Surrogate-model predictions

ML-predicted r2SCAN+rVV10 predicts that rock-salt magnesium oxide (100) covered by scheelite-type hafnium germanate (001) has a work of separation of 0.5 J/m².
ML-predicted r2SCAN+rVV10 predicts that Im-3m Mo(100) on P3221 SiO2(10-11) (remark: this method failed a lab check: work of separation) has a work of separation of 2.8 J/m².
ML-predicted r2SCAN+rVV10 gives rock-salt nickel oxide (100) covered by B₂₇-TiB(001) (remark: this method failed a lab check: work of separation) a work of separation of 2.8 J/m².
ML-predicted r2SCAN+rVV10 gives cubic rubidium selenide (110) covered by orthorhombic sodium pentasulfide (110) a work of separation of 0.5 J/m².
ML-predicted r2SCAN+rVV10 predicts that P6/mmm YbSi2(11-21) on Pm-3m BaMoO3(100) has a work of separation of 2 J/m².
ML-predicted r2SCAN+rVV10 predicts that cubic niobium-tin(100) covered by fcc cobalt(111) has a work of separation of 3.6 J/m².
ML-predicted r2SCAN+rVV10 gives cubic MgAu(110) covered by trigonal silicon ditelluride (0001) a work of separation of 1 J/m².
ML-predicted r2SCAN+rVV10 predicts that cubic scandium nitride (100) covered by antifluorite magnesium silicide (111) has a work of separation of 0.8 J/m².
ML-predicted r2SCAN+rVV10 predicts that rhombohedral boron subarsenide (011̄2) covered by monoclinic Ni₃Sn₄(100) (remark: this method failed a lab check: work of separation) has a work of separation of 2.7 J/m².
ML-predicted r2SCAN+rVV10 predicts that P-6m2 LiPd(10-11) on P42/mnm SnO2(101) (remark: this method failed a lab check: work of separation) has a work of separation of 2.6 J/m².
ML-predicted r2SCAN+rVV10 gives Im-3m Ta(110) on I4/m Ta4N5(100) a work of separation of 4 J/m².
ML-predicted r2SCAN+rVV10 gives P-4m2 AlInP2(100) [zincblende (110)] on Fd-3m ZnAl2S4(110) a work of separation of 0.7 J/m².
ML-predicted r2SCAN+rVV10 predicts that cubic scandium trialuminide (100) covered by hexagonal hafnium diboride (101̄1) has a work of separation of 3.1 J/m².
ML-predicted r2SCAN+rVV10 gives P63/mmc Ta2AlC(0001) on I4/mmm TaNi2(112) a work of separation of 5.3 J/m².
ML-predicted r2SCAN+rVV10 predicts that Fm-3m Cu(100) on P-3m1 TiSe2(0001) has a work of separation of 1.4 J/m².
ML-predicted r2SCAN+rVV10 gives bcc niobium(110) covered by orthorhombic niobium monoboride (010) a work of separation of 4.4 J/m².
ML-predicted r2SCAN+rVV10 gives antiperovskite Ti₃InN(111) covered by trigonal Ti₃O(0001) a work of separation of 4.9 J/m².
ML-predicted r2SCAN+rVV10 predicts that α-MoGe₂(101) covered by cubic lanthanum tristannide (100) has a work of separation of 2.2 J/m².
ML-predicted r2SCAN+rVV10 predicts that orthorhombic platinum silicide (101) covered by hcp lutetium(101̄0) has a work of separation of 3.9 J/m².
ML-predicted r2SCAN+rVV10 predicts that hexagonal Hf₅Si₃(101̄0) covered by cubic TiIr₃(110) has a work of separation of 6.1 J/m².
ML-predicted r2SCAN+rVV10 gives hexagonal Zr₅Si₃(0001) covered by tetragonal iron platinum (101) a work of separation of 3.6 J/m².
ML-predicted r2SCAN+rVV10 gives cubic niobium-tin(110) covered by tetragonal NbPd₃(001) a work of separation of 4.6 J/m².
ML-predicted r2SCAN+rVV10 gives trigonal CaCd₂P₂(0001) covered by α-Cr₂O₃(0001) a work of separation of 1.3 J/m².
ML-predicted r2SCAN+rVV10 gives bcc potassium(100) covered by hexagonal zirconium(0001) a work of separation of 0.9 J/m².